These calculated values have been blurred a little, so none is exact

1. molybdenum (Mo), Ta–vacancy pair moving on the Mo sublattice: approximate r2SCAN migration barrier for 3D diffusion 1.56 eV